Machine-learning estimates, not calculations

When cubic CdTe(100) grown on cubic ScPtSb(100) is calculated with estimated r2SCAN+rVV10, the work of separation is 1.41 J/m².

We ran estimated r2SCAN+rVV10 on tetragonal HfH2(112) grown on trigonal Co2AlSi2(0001) and found that its work of separation is 2.63 J/m².

We ran estimated r2SCAN+rVV10 on P-3m1 Ba5Ta4O15(0001) on Fd-3m MgAl2O4(111) and found that its work of separation is 2.37 J/m².

We ran estimated r2SCAN+rVV10 on cubic NbC(100) grown on Td-TaIrTe4(001) and found that its work of separation is 0.73 J/m².

When tetragonal Pd4S(110) grown on tetragonal TiGa3(001) is calculated with estimated r2SCAN+rVV10, the work of separation is 3.51 J/m².

We ran estimated r2SCAN+rVV10 on cubic ZrC(100) grown on hexagonal TaB2(10-11) and found that its work of separation is 2.26 J/m².

When Ce(001) on Co-ended CoSi(111) (FeSi structure) is calculated with estimated r2SCAN+rVV10 (remark: this method has passed no lab check, and failed one on pairs that react), the work of separation is 3.54 J/m².

We ran estimated r2SCAN+rVV10 on rhombohedral LaAlO3(0001) grown on trigonal MgO2H2(0001) and found that its work of separation is 0.91 J/m².